## K$_4$LaCe$_3$S$_8$ (space group R-3m)
ML-r2SCAN+rVV10 results
E(next same-spin CB) − E(lowest CB): 0.01 eV

## BaFeMoF$_7$ (space group C2)
ML-r2SCAN+U results
E(next same-spin CB) − E(lowest CB): 0.05 eV

## NiCaP2O7 (space group P-1)
ML-r2SCAN+U results
E(next same-spin CB) − E(lowest CB): 0.01 eV

## SrScNpO$_6$ (space group Pca2$_1$)
ML-r2SCAN meta-GGA results
E(next same-spin CB) − E(lowest CB): 0.00 eV

## Bi2CeK3S6 (space group C2/m)
ML-r2SCAN+rVV10 results
E(next same-spin CB) − E(lowest CB): 0.12 eV

## K2NiF4-type Rb$_2$MnF$_4$
ML-r2SCAN+U results
E(next same-spin CB) − E(lowest CB): 1.55 eV

## YCrIrO$_6$ (space group P-31c)
ML-r2SCAN+U results
E(next same-spin CB) − E(lowest CB): 0.01 eV

## Fe2YO2(BO3) (space group Pbam)
ML-r2SCAN+U results
E(next same-spin CB) − E(lowest CB): 0.11 eV

## Na$_3$Al$_2$NpSe$_6$ (space group C2/m)
ML-r2SCAN meta-GGA results
E(next same-spin CB) − E(lowest CB): 0.21 eV

## TlMnGaF6 (space group C2/c)
ML-r2SCAN meta-GGA results
E(next same-spin CB) − E(lowest CB): 0.64 eV

## BiNiSc$_2$O$_6$ (space group R3)
ML-r2SCAN meta-GGA results
E(next same-spin CB) − E(lowest CB): 3.16 eV

## SrNiP$_2$O$_7$ (space group P2$_1$/c)
ML-r2SCAN+U results
E(next same-spin CB) − E(lowest CB): 0.00 eV

## AgNiInF$_6$ (space group P-31c)
ML-r2SCAN+U results
E(next same-spin CB) − E(lowest CB): 1.03 eV

## Rb$_2$La$_2$NpSe$_6$ (space group C2/m)
ML-r2SCAN+rVV10 results
E(next same-spin CB) − E(lowest CB): 0.01 eV

## Ni2TeAs2O9 (space group I4mm)
ML-r2SCAN+U results
E(next same-spin CB) − E(lowest CB): 0.17 eV

## MgCr$_2$MoS$_6$ (space group R3)
ML-r2SCAN meta-GGA results
E(next same-spin CB) − E(lowest CB): 0.35 eV

## RaMo$_2$O$_2$(VO$_4$)$_2$ (space group C2/c)
ML-r2SCAN+U results
E(next same-spin CB) − E(lowest CB): 0.02 eV

## Rb$_2$UTlV$_2$Cl$_{18}$ (space group P-1)
ML-r2SCAN+rVV10 results
E(next same-spin CB) − E(lowest CB): 0.02 eV

## VSiRuBr$_7$F$_4$ (space group P2$_1$/c)
ML-r2SCAN meta-GGA results
E(next same-spin CB) − E(lowest CB): 0.01 eV

## Co$_2$ZnF$_5$ (space group Cc)
ML-r2SCAN meta-GGA results
E(next same-spin CB) − E(lowest CB): 0.06 eV

## Na$_2$MoS$_3$ (space group C2/m)
ML-r2SCAN+U results
E(next same-spin CB) − E(lowest CB): 0.22 eV

## Na$_3$Co$_2$VO$_6$ (space group C2/m)
ML-r2SCAN+U results
E(next same-spin CB) − E(lowest CB): 0.10 eV

## SrCuNiF$_7$ (space group Pc)
ML-r2SCAN+U results
E(next same-spin CB) − E(lowest CB): 0.01 eV

## C$_{26}$H$_{28}$CoHf$_6$O$_8$ (space group P-1)
ML-r2SCAN+rVV10 results
E(next same-spin CB) − E(lowest CB): 0.25 eV